Surrogate-model predictions

When Ti(i) diffusion in rhombohedral yttrium oxyfluoride in R-3m (charge state +4) is calculated with estimated DFT (r2SCAN), the migration barrier is 2.19 eV. We ran surrogate DFT (r2SCAN) on Zr(i) diffusion in diamond-cubic carbon in Fd-3m (charge state +2) and found that its migration barrier is 2.81 eV. We ran ML-DFT (r2SCAN) on Al(i) diffusion in zincblende zinc selenide in F-43m (charge state 0) and found that its migration barrier is 1.03 eV. When diffusion of silicon-site manganese via silicon vacancies in fluorite-type nickel disilicide in Fm-3m is calculated with estimated DFT (r2SCAN), the migration barrier is 1.85 eV. We ran surrogate hybrid DFT (HSE06) on Sr(i) diffusion in hexagonal lanthanum oxide in P-3m1 (charge state +2) and found that its migration barrier is 1.38 eV. When W(i) diffusion in zincblende gallium arsenide in F-43m (charge state +1) is calculated with estimated DFT (r2SCAN), the migration barrier is 1.09 eV. When diffusion of carbon-site lutetium via carbon vacancies in rocksalt titanium carbide in Fm-3m is calculated with ML-DFT (r2SCAN), the migration barrier is 5.34 eV. When diffusion of phosphorus-site chlorine via phosphorus vacancies in zincblende indium phosphide in F-43m (charge state +3) is calculated with surrogate DFT (r2SCAN), the migration barrier is 2.22 eV. We ran ML-predicted DFT (r2SCAN) on Nb(i) diffusion in tetragonal zirconia in P42/nmc (charge state +5) and found that its migration barrier is 2.99 eV. We ran estimated hybrid DFT (HSE06) on diffusion of carbon-site chlorine via carbon vacancies in 4H-silicon carbide in P63mc (charge state +2) and found that its migration barrier is 4.22 eV. When Mo(i) diffusion in corundum alumina in R-3c (charge state +1) is calculated with ML-predicted hybrid DFT (HSE06), the migration barrier is 2.98 eV. When Hf migration by the interstitial mechanism in ZnS in F-43m (zinc-blende, charge +3) is calculated with ML-DFT (r2SCAN), the migration barrier is 1.4 eV. When diffusion of oxygen-site arsenic via oxygen vacancies in rocksalt magnesium oxide in Fm-3m (charge state +1) is calculated with estimated hybrid DFT (HSE06), the migration barrier is 2.96 eV. When Hf migration by the interstitial mechanism in BAs in F-43m (zinc-blende, charge 0) is calculated with ML-hybrid DFT (HSE06), the migration barrier is 2.66 eV.